Surrogate-model predictions

compound & system & theory & binding energy with pair and constituents neutral [eV] \\
\hline
monoclinic HfO2 & complex of interstitial Mn and an extra, interstitial O atom & ML-predicted HSE06 & 2.79 \\